Calculated results with some random noise added

3C-silicon carbide, Cl diffusing interstitially, +1 charge state by approximate DFT (r2SCAN) -> 3D migration barrier 1.71 eV
corundum aluminium oxide, diffusion of Al-site La via Al vacancies, -3 charge state by approximate DFT (r2SCAN) (remark: The lowest form has the vacancy as far from the guest as the definition allows, so they may repel, and be kept together only by the definition) -> 3D migration barrier 2.47 eV